We used a machine-learned model to estimate what the named method would give for every value below; these are not calculations or measurements. Some random noise has been added.

The predicted binding energy (cost of moving the two defects far apart, all species neutral) for the nearest-neighbour configuration of the Cd_Ge substitutional defect and a single Ru atom replacing Si in SiGe (F-43m), using surrogate HSE06, is about 0.00 eV.
The value we adopt for the surrogate HSE06 binding energy (drop in energy from two distant neutral defects to one neutral pair) of the 1NN complex of interstitial Co with the Be_Ge substitutional defect in SiGe, ordered as zinc blende (the real alloy is random) is 2.1 eV.
Applied to interstitial Ni added to a monovacancy with three S substituted in its first shell in germanium (remark: all defects neutral), surrogate HSE06 gives the incremental interstitial binding energy as 2.1 eV.
The surrogate HSE06 number for the interstitial binding energy (relative to the existing neutral cluster and a distant neutral interstitial, positive if bound) of a single Zn3V defect in silicon after capturing one F atom in an interstitial position is 3.20 eV.
What does surrogate HSE06 give for the defect-pair binding energy (all species neutral, positive for attraction) of a pair of adjacent defects in SiGe comprising one Na atom in an interstitial position and Mg on the Ge sublattice? 1.73 eV.
In this work, the neutral-pair binding energy for Ti occupying one Si site directly beside one Zr atom in an interstitial position in Si (Fd-3m) at the surrogate HSE06 level is 1.53 eV.
At the surrogate HSE06 level, the total binding energy (energy released on assembling the neutral cluster from isolated neutral defects) for a single Ge3BiV defect in Si is about 3.53 eV.
The table lists the surrogate HSE06 total binding energy (fully separated minus clustered, neutral charge states throughout) for a vacancy with one B and one Ge on neighbouring lattice sites in silicon as 0.9 eV.
System: a defect pair in germanium with an interstitial H atom next to Pt substituting for Ge; functional: surrogate HSE06; neutral-pair binding energy (positive when the pair is more stable than its separate neutral parts): about 1.9 eV.
As for the vanadium interstitial in the first coordination shell of a single Sc interstitial in Si (Fd-3m), the pair stabilization energy (energy saved by combining two neutral defects into a neutral complex) with surrogate HSE06 comes out at about 1.2 eV.
[surrogate HSE06] The pair binding energy (neutral charge states, negative if unbound) for a single Ta interstitial with substitutional Pt on the Si site as its nearest neighbour in Si (Fd-3m) is about 2.07 eV.
Here the total association energy (energy released when the vacancy and all dopants come together, all species neutral) for a single As2NV defect in germanium is given by surrogate HSE06 as 4.80 eV.
The predicted defect-pair binding energy (all species neutral, positive for attraction) for Fe on a host lattice site as a nearest neighbour of Li on the Si sublattice in silicon, using surrogate HSE06, is 1.4 eV.
Applied to one B atom in place of a host Ge atom immediately neighbouring Hf on the Si sublattice in SiGe, ordered as zinc blende (the real alloy is random), surrogate HSE06 gives the binding energy (neutral pair relative to its separate neutral parts, positive if bound) as about 0.6 eV.
